Calculated results with some random noise added

At the approximate HSE06 level, vacancy-mediated nitrogen diffusion on the oxygen sublattice in garnet YAG in Ia-3d, no. 230 (singly negative) (remark: At the highest saddle the closed shell isn't the lowest electronic state) shows a migration barrier (along [1 -1 -1]) of 3.27 eV.